These notes report only estimates from a machine-learned model of what the named methods would give, not calculations or measurements. Some random noise has been added.

For phosphorus on the Si sublattice placed at the YPb2-on-Si(111) interface (remark: an idealized interface), the dopant segregation energy (positive if the dopant prefers the semiconductor interior to every interface site) at the ML-predicted r2SCAN meta-GGA level of theory is about -0.81 eV.
ML-predicted r2SCAN meta-GGA puts the segregation energy (minimum dopant energy over interface sites minus its energy within the semiconductor) for a single bismuth atom replacing Si at the interface that SiGe(100) forms with Er (remark: an idealized interface) at -1.6 eV.
Checked the ML-predicted r2SCAN meta-GGA dopant segregation energy (best interface site relative to the semiconductor interior, negative if the interface is preferred) for the TiGe2/SiGe(100) interface with one platinum atom in an interstitial position (remark: an idealized interface) and got -2.7 eV.
The table lists the ML-predicted r2SCAN meta-GGA interfacial dopant segregation energy for an extra ruthenium atom between lattice sites at the buried interface of Nb3Ge (A15)-covered SiGe(110) (remark: an idealized interface) as -2.0 eV.
For substitutional tellurium on the Si site sitting between the Rh (fcc) film and the Si(111) surface (remark: an idealized interface), the ML-predicted r2SCAN meta-GGA segregation energy (final minus initial energy as the dopant leaves the semiconductor interior for the best interface site) is -1.6 eV.
We report the ML-predicted r2SCAN meta-GGA interfacial dopant segregation energy for the aluminum-on-Ge substitution placed at the ScB12-on-Ge(110) interface (remark: an idealized interface) as -0.49 eV.
The ML-predicted r2SCAN meta-GGA prediction for the minimum segregation energy (interface minus semiconductor interior, at the most favourable site) of an interface between ScGe and SiGe(110) containing one vanadium atom in an interstitial position (remark: an idealized interface) is -1.6 eV.
For one scandium atom in an interstitial position at the boundary between Si(111) and a film of TiC (remark: an idealized interface), we find the ML-predicted r2SCAN meta-GGA segregation energy to be -2.33 eV.
The table lists the ML-predicted r2SCAN meta-GGA bulk-to-interface transfer energy (dopant energy at the best interface site minus that in the semiconductor) for the Au_i defect where LaSi (FeB type) meets SiGe(100) (remark: an idealized interface) as -2.55 eV.
This section concerns indium substituting for Si in the interfacial region of Bi/Si(100) (remark: an idealized interface), whose interfacial segregation energy in ML-predicted r2SCAN meta-GGA is -1.5 eV.
For reference, the ML-predicted r2SCAN meta-GGA segregation energy (minimum dopant energy over interface sites minus its energy within the semiconductor) for an extra manganese atom between lattice sites in the interfacial region of Zr5Ge3/Si(110) (remark: an idealized interface) is -1.9 eV.
